# ML estimates for real and hypothetical materials (not simulated directly)

crystal, space group, method, bulk-to-shear modulus ratio
trigonal PtTa2Ti2, No. 164, ML-r2SCAN, 2.42